ML-r2SCAN+rVV10 predicts that rhombohedral FrBiPo₂ (R-3m, #166) (T/K = 300) has an isotopically pure lattice thermal conductivity of 0.82 W/(m K).
ML-DFT-r2SCAN predicts that BaSrLaWO6 (P-1) (at 300 K) has an isotopically pure lattice thermal conductivity of 1.68 W/(m K).